| compound | method | specific interface energy γ$_i$ [J/m^2] |
|---|---|---|
| Mg$_5$Ga$_2$/Cd$_2$SeTe(110) contact | ML-r2SCAN | -0.38 |
| NbN/InAs(100) contact | ML-r2SCAN | 0.54 |
| SrVO$_3$/InAs(100) contact | ML-r2SCAN | 0.13 |
| Ru$_2$Si/ZnO(10$\bar{1}$0) contact | ML-r2SCAN | 1.43 |
| Pt$_2$Ge/CdSe(0001) contact | ML-r2SCAN | 0.80 |
| TaPt2 on β-Ga2O3(100) | ML-r2SCAN | 1.35 |
| Mo$_2$N/AlSb(110) contact | ML-r2SCAN | 0.89 |
| ZrAl3 on GaSb(001) | ML-r2SCAN | 1.02 |
| ScRh$_3$/4H-SiC(0001) contact | ML-r2SCAN | 0.52 |
| ScNi/c-BN(110) contact | ML-r2SCAN | 2.47 |
| Ti$_2$Ga/BeTe(001) contact | ML-r2SCAN | 0.70 |
| ReSi on CdS(10-10) | ML-r2SCAN | 1.58 |